Estimated by a model fitted to DFT

When C on Cu's site next to N on O's site in Cu2O (Pn-3m) is calculated with surrogate HSE06, the association energy (Fermi level in the middle of the gap, energy released on pairing) is 1.8 eV.

When a Li interstitial paired with a Fe interstitial in hexagonal lanthana is calculated with surrogate HSE06, the association energy ((Fe_i-Li_i) (q = +2) formed from Fe_i (q = +1) + Li_i (q = +1), energy released on pairing) is -0.02 eV.

We ran ML-HSE06 on an O vacancy defect paired with Be on the Al site in α-aluminum oxide (R-3c) and found that its association energy (neutral pair from neutral constituents, energy released on pairing) is 3.97 eV.

When N on the O site paired with N on the O site in ferroelectric orthorhombic hafnia is calculated with ML-HSE06, the association energy ((N_O-N_O) (q = +2) formed from N_O (q = +1) + N_O (q = +1), energy released on pairing) is 3.03 eV.

When Sc on the Ga site paired with Mo on the Ga site in wurtzite gallium(III) nitride (P63mc) is calculated with ML-predicted HSE06, the association energy ((Mo_Ga-Sc_Ga) (q = +2) formed from Mo_Ga (q = +2) + Sc_Ga (q = 0), energy released on pairing) is 0.11 eV.

When a S vacancy defect paired with Na on the Mo site in 2H-molybdenum disulphide is calculated with ML-predicted HSE06, the association energy (neutral pair from neutral constituents, energy released on pairing) is 1.68 eV.

We ran ML-estimated HSE06 on a F interstitial paired with S at a substitutional site in diamond cubic silicon and found that its association energy ((S_Si-F_i) (q = +1) formed from S_Si (q = 0) + F_i (q = +1), energy released on pairing) is 1.86 eV.

We ran ML-HSE06 on Si on the Hf site paired with B on the Hf site in HZO (Pc) (ordered alloy) and found that its association energy ((B_Hf-Si_Hf) (q = +2) formed from B_Hf (q = +1) + Si_Hf (q = +1), energy released on pairing) is 0.94 eV.

We ran ML-HSE06 on a Co interstitial paired with Cl on the C site in 4H-silicon carbide (P63mc) and found that its association energy ((Cl_C-Co_i) (q = +1) formed from Cl_C (q = 0) + Co_i (q = +1), energy released on pairing) is 1.14 eV.

When C on the Sc site paired with C on the Sc site in C-type scandia is calculated with ML-HSE06, the association energy (Fermi level in the middle of the gap, energy released on pairing) is 1.38 eV.

We ran estimated HSE06 on Zr on the Be site paired with Ga on the Be site in wurtzite beryllia (P63mc) and found that its association energy ((Ga_Be-Zr_Be) (q = +2) formed from Ga_Be (q = +1) + Zr_Be (q = +1), energy released on pairing) is -0.46 eV.

When Ti on Sn's site next to interstitial F in rutile SnO2 (P42/mnm) is calculated with ML-HSE06, the association energy (Fermi level at the conduction band minimum, energy released on pairing) is 0.33 eV.

When Si on the Ge site paired with Ag on the Ge site in tetragonal germania is calculated with ML-predicted HSE06, the association energy ((Ag_Ge-Si_Ge) (q = -2) formed from Ag_Ge (q = -2) + Si_Ge (q = 0), energy released on pairing) is 0.34 eV.

We ran ML-HSE06 on Na on Si's site next to interstitial Co in HfSiO4 (I41/amd) and found that its association energy (Fermi level at the valence band maximum, energy released on pairing) is -0.43 eV.

When P on In's site next to S on As's site in CuAu-I ordered InGaAs2 (P-4m2) (an ordered alloy) is calculated with ML-predicted HSE06, the association energy (Fermi level in the middle of the gap, energy released on pairing) is 0.21 eV.

When Ni on the In site paired with Ca on the In site in ZB indium(III) phosphide is calculated with ML-estimated HSE06, the association energy (neutral pair from neutral constituents, energy released on pairing) is 0.5 eV.

When interstitial Be next to interstitial F in zinc-blende ZnS (F-43m) is calculated with ML-HSE06, the association energy (neutral pair from neutral constituents, energy released on pairing) is 2.49 eV.

When Se on the N site paired with Ge on the Al site in 2H-aluminum nitride is calculated with ML-estimated HSE06, the association energy ((Ge_Al-Se_N) (q = 0) formed from Ge_Al (q = -1) + Se_N (q = +1), energy released on pairing) is 1.38 eV.

We ran ML-HSE06 on Sb on the Ga site paired with Ga on the As site in cubic gallium(III) arsenide and found that its association energy ((Ga_As-Sb_Ga) (q = 0) formed from Ga_As (q = -2) + Sb_Ga (q = +2), energy released on pairing) is 1.84 eV.

When a F interstitial paired with B at a substitutional site in carbon (Fd-3m) is calculated with estimated HSE06, the association energy ((B_C-F_i) (q = -2) formed from B_C (q = -1) + F_i (q = -1), energy released on pairing) is -1.4 eV.

When a H interstitial paired with a C interstitial in zinc-blende ZnSe (F-43m) is calculated with ML-predicted HSE06, the association energy ((C_i-H_i) (q = -1) formed from C_i (q = 0) + H_i (q = -1), energy released on pairing) is 1.44 eV.

We ran estimated HSE06 on Si on the Zn site paired with Mn on the In site in IGZO (P2/m) (ordered alloy) and found that its association energy ((Mn_In-Si_Zn) (q = +3) formed from Mn_In (q = +1) + Si_Zn (q = +2), energy released on pairing) is -0.52 eV.

We ran ML-predicted HSE06 on Se on the O site paired with Se on the O site in low quartz (silicon dioxide) and found that its association energy (Fermi level at the conduction band minimum, energy released on pairing) is 0.14 eV.

When Ga on the As site paired with C on the As site in c-boron arsenide is calculated with ML-HSE06, the association energy (Fermi level at the conduction band minimum, energy released on pairing) is -0.74 eV.